A machine-learned model estimated all of the following values to approximate the stated functional; they are not calculations or measurements. Some random noise has been added.

Next is substitutional Al on the Si site at the Si (001) face beneath a layer of a-Zr₀.₆Tm₀.₄O₁.₅₄N₀.₁₇ (remark: an idealized interface; a learned potential made the glass), where ML-estimated r²SCAN puts the interfacial dopant segregation energy at about -0.4 eV.
Our ML-estimated r²SCAN estimate of the segregation energy for a single Na interstitial at the junction of Pt₇Cu and Si (110) (remark: an idealized interface) is about -1.9 eV.
In this work, the segregation energy per atom (most stable interface position minus a position inside the semiconductor) for interstitial Fe at the interface between Hf₂Si and SiGe (001) (remark: an idealized interface) at the ML-estimated r²SCAN level is -2.50 eV.
Based on ML-estimated r²SCAN, the dopant segregation energy (best interface site relative to the semiconductor interior, negative if the interface is preferred) for P on the Ge sublattice at the junction of Yb₃Ge₅ and Ge (111) (remark: an idealized interface) is estimated at about -1.2 eV.
Evaluating the best-site segregation energy (interface minus semiconductor interior) for Mg at a site normally held by Si in the interfacial region of a-Sc₀.₉Hf₀.₁O₁.₅₅/Si (001) (remark: an idealized interface; a learned potential made the glass) with ML-estimated r²SCAN gives about -1.81 eV.
For one Ag atom in an interstitial position at the interface between Lu₃Si₅ (AlB2 type with ordered vacancies) and Ge (110) (remark: an idealized interface), the ML-estimated r²SCAN best-site segregation energy (interface minus semiconductor interior) is about -2.18 eV.
System: a single Ru interstitial at the buried interface of YGa₆ (relaxed from COD 1523759)-covered Ge (001) (remark: an idealized interface); functional: ML-estimated r²SCAN; solute segregation energy (energy with the dopant at its preferred interface site less that with it in the semiconductor): about -2.2 eV.
This section concerns an interstitial Mn atom placed at the Lu-on-Si (111) interface (remark: an idealized interface), whose segregation energy (final minus initial energy as the dopant leaves the semiconductor interior for the best interface site) in ML-estimated r²SCAN is -2.4 eV.
If you need the segregation energy per dopant atom for the CoSi₂ (fluorite type)/Si (111) heterointerface hosting Sn occupying one Si site (remark: an idealized interface), ML-estimated r²SCAN gives -0.4 eV.
In ML-estimated r²SCAN, the segregation energy per dopant atom associated with C at a site normally held by Ge at the interface that Ge (001) forms with Zn (remark: an idealized interface) is -0.6 eV.
In this work, the energy of segregation (dopant at the optimal interface site minus dopant in the semiconductor) for Li at an interstitial site at an interface site in the Ti/Si (110) stack (remark: an idealized interface) at the ML-estimated r²SCAN level is -0.8 eV.
Question: For the V₃Pd/Si (110) interface with an interstitial B atom (remark: an idealized interface), what is the bulk-to-interface transfer energy (dopant energy at the best interface site minus that in the semiconductor) in ML-estimated r²SCAN? Answer: about -3.14 eV.
We report the ML-estimated r²SCAN minimum segregation energy (interface minus semiconductor interior, at the most favourable site) for a single Mo interstitial sitting between the CuTe film and the Si (110) surface (remark: an idealized interface) as -1.76 eV.
The ML-estimated r²SCAN functional places the segregation energy (best interface site versus semiconductor bulk, negative values favour pile-up) for one N atom in an interstitial position sitting between the VGe₂ film and the Si (001) surface (remark: an idealized interface) at -2.3 eV.
For the segregation energy (energy change on moving the dopant from inside the semiconductor to its most stable interface site) of interstitial Zr at an interface site in the NiSi/SiGe (001) stack (remark: an idealized interface), ML-estimated r²SCAN yields about -2.8 eV.
For an interstitial Na atom at the interface that Si (111) forms with Ni₃Ge (Cu3Au type) (remark: an idealized interface), ML-estimated r²SCAN gives the minimum segregation energy (interface minus semiconductor interior, at the most favourable site) as about -1.25 eV.
The bulk-to-interface segregation energy for substitutional Zn on the Si site in the interfacial region of a-Zr₀.₇La₀.₃O₁.₈₅/Si (001) (remark: an idealized interface; a learned potential made the glass), according to ML-estimated r²SCAN, is 0.1 eV.
With ML-estimated r²SCAN, the segregation energy (negative when the best interface site is more stable than a site inside the semiconductor) for an extra B atom between lattice sites at the junction of Co (hcp) and Si (001) (remark: an idealized interface) is about -4.0 eV.
